Properties predicted by machine learning for possibly hypothetical materials (not calculations).

- Ir2Te3 (R-3m): ML-r2SCAN+rVV10 estimated energy gap 0.00 eV
- Au6Ti8Sn (I4/mmm): ML-r2SCAN estimated energy gap 0.00 eV